{"formula": "InMgPd2Ga2", "sg": "P-3m1", "case": "(10-10) surface", "xc": "ML-r²SCAN", "surface energy [J/m2]": 1.02}